Estimated by a model fitted to DFT

disilicon dinitride oxide (Cmc2₁, No. 36), pair made of silicon-site magnesium and silicon-site boron | estimated HSE06 hybrid DFT | binding energy Eb (B_Si⁰ + Mg_Si⁰ -> (B_Si–Mg_Si)⁰, positive if bound): 1.44 eV